Rough figures, taken from calculations and perturbed at random.

With approximate hybrid DFT (HSE06), the segregation energy (from the interior of GaN) for substitutional In on the Al or Ga site at the Al0.25Ga0.75N/GaN(0001) heterointerface (sheet concentration of 2.85×10¹⁴ atoms/cm²) is 0.0 eV.
For the binding energy (positive if they attract) (between neutral defects) for the titanium-lanthanum pair (Ti_Zr–La_Zr) in monoclinic zirconium(IV) oxide (No. 14), the approximate hybrid DFT (HSE06) value is about 0.55 eV.
The entry for a Ta(100) contact to single-layer BiOCl records the approximate r2SCAN+rVV10 unrelaxed work of separation as 0.4 J/m².
The hole barrier from the first layer into the second for the InAs0.6875P0.3125/In0.875Al0.125As heterojunction grown on InAs0.6875P0.3125(001), according to approximate HSE06+SOC, is about -0.1 eV.
Going by approximate DFT (r2SCAN), the shift of the band offsets (GaP less Si) for substitutional Ge on the Si site at the GaP/Si(001) interface (sheet concentration of 0.84×10¹⁴ atoms/cm²) should be 0.0 eV.
Here the metastable transition level below conduction band (-3/-4) for Ca on Zr's site next to Ca on Zr's site in monoclinic ZrO2 (P21/c) is given by approximate hybrid DFT (HSE06) as about 3.86 eV.
For the electron barrier of the Mo2GaC(10-10)/CdSnAs2(101) interface (remark: this method failed a lab check: a barrier's change between two metals on one substrate), approximate r2SCAN+rVV10 with HSE06 band edges yields about -0.1 eV.
In approximate r2SCAN+rVV10 with HSE06 band edges, the hole barrier from the lower sheet into the upper associated with monolayer GeBi2Te4 stacked on monolayer ZnPS3 (remark: this method failed a lab check: barrier for holes) is about -1.8 eV.
